Values estimated by a neural network

With ML-DFT (r2SCAN), we obtain for BaNi4B (P6/mmm) a root-mean-square Fermi velocity of 3.07 ×10⁵ m/s.
Calculations on Sc3GeTe2Al3 (P-62m) with ML-DFT (r2SCAN) yield an interband ε_2 at 0.5 eV of 33.9.
With ML-DFT (r2SCAN), we obtain for Y2Ir2In3Sn (Cm) a mean atomic volume of 21.7 Å3/atom.
With ML-r2SCAN+rVV10, we obtain for loellingite FeAs2(101) with an orthorhombic Ir2Si(001) overlayer an interface dipole Δ of 0.32 eV.
With ML-DFT (r2SCAN), we obtain for CdSiAsP (Cc) a refractive index of 3.22.
With ML-r2SCAN shifted to the HSE06 gap, we obtain for Ca2Se3O8 (C2/m) a refractive index n_c at 589 nm of 1.85.
With ML-DFT (r2SCAN), we obtain for Zr2MoNi (Pmma) a magnetic energy difference ΔE = E_other − E_FM (lowest-energy other order) of -3 meV per magnetic atom.
Calculations on a native nitrogen interstitial in NaCaN (P2_1/c) with ML-r2SCAN with HSE06 band edges (remark: further charges may be stable) yield a trap depth E_c − E_t (+/0) of 0.94 eV.
With ML-DFT (r2SCAN), we obtain for NiSn3 (Cmcm) a R(650 nm) of 70.4 %.
With ML-hybrid DFT (HSE06), we obtain for RbNaPdSe2 (Cmc21) a predicted lowest direct bandgap including spin-orbit interaction of 2.19 eV.
With ML-r2SCAN+rVV10, we obtain for Sc3CaBi5 (P6_3/mcm) a mean phonon frequency of 111 cm^-1.
Calculations on the (010) surface of BaRuS3 (C2221) with ML-DFT (r2SCAN) yield an isotropic part of the surface stress tensor (positive for tension) of 0.19 N/m.
Calculations on K3TlNbO3F3 (Aem2) with ML-hybrid DFT (HSE06) yield a predicted band gap with SOC of 3.77 eV.
Calculations on O9H6Br3N (P-1) with ML-r2SCAN+rVV10 yield an energy separation to the next conduction band of 0.08 eV.
Calculations on AcBiSeS (Pbcn) with ML-r2SCAN+rVV10 and r2SCAN yield a Fröhlich coupling constant α for holes of 1.17.
With ML-r2SCAN shifted to the HSE06 gap, we obtain for Al2InGa3As3P3 (P2/m) a maximum theoretical PV efficiency for a 0.5-micrometer-thick absorber (direct absorption only) of 16.4 %.
With ML-r2SCAN and r2SCAN+rVV10, we obtain for CuInSiSe4 (I-4) an ionic dielectric constant of 2.53.
Calculations on IrPd6Ag (P4/mmm) with ML-DFT (r2SCAN) yield a cohesive energy per atom of 4.26 eV per atom.
Calculations on Y4Pt3Co (Pmm2) with ML-DFT (r2SCAN) yield an elastic stiffness C13 of 75 GPa.
Calculations on Eu2(CH2)Cl2 (Pm) (temp. 300 K) with ML-DFT (r2SCAN) yield a median velocity of the phonons responsible for heat conduction of 1.81 km/s.
With ML-DFT (r2SCAN), we obtain for LiTl3F6 (Fm-3m) an electron DOS effective mass of 2.64 m0.
With ML-r2SCAN+rVV10, we obtain for cubic Mg2Sn(111) with a scheelite-type CaZnF4(112) overlayer a minimum atom–atom distance between film and substrate of 1.89 angstrom.
With ML-r2SCAN+rVV10 and r2SCAN, we obtain for RhAlCl4 (Pna2_1) a polaron mass for electrons of 7.1 m0.
Calculations on LuAl3 (P63/mmc) with ML-DFT (r2SCAN) yield an interband ε_2 at 1.25 eV of 34.3.
Calculations on NaBiTiO4 (P2/c) with ML-r2SCAN+rVV10 shifted to the HSE06 gap yield a refractive index at 589 nm of 2.20.
Calculations on AlCr2PO6 (C2) with ML-r2SCAN+U and HSE06 yield an integrated molar absorption coefficient of the strongest IR band of 1163 km/mol.
With ML-DFT (r2SCAN), we obtain for Y2Zn2CuAg (Ama2) a R(650 nm) of 64.4 %.
Calculations on La5Cr5Te5Se8 (C2/m) with ML-DFT (r2SCAN) yield a cohesive energy per atom of 4.44 eV per atom.
With ML-DFT (r2SCAN), we obtain for Ba3Zn3(TeO6)(PO4)2 (P321) a maximum thin-film energy harvesting figure of merit of 4.64 GPa.
Calculations on ordered K0.5Li0.5PuO2 (Cmcm) with ML-DFT (r2SCAN) yield an electron effective mass along c of 3.5 m0.
Calculations on Bi4V2O11 (P-1) with ML-hybrid DFT (HSE06) yield an electronic polarizability α_e of 34.9 Å³ per formula unit.
With ML-DFT (r2SCAN), we obtain for TiHfNiPt (Pm-3) a λ × ρ_0 of 17.3 ×10⁻¹⁶ Ω m².